Predictions of a model fitted to DFT (not first-principles results):

Ca2(AsO4)3 [P2_1/c]
functional: ML-r2SCAN+U
density: 3.12 g/cc

Mn3ZnGa2 [P4/mmm]
functional: ML-DFT-r2SCAN
density: 7.26 g/cc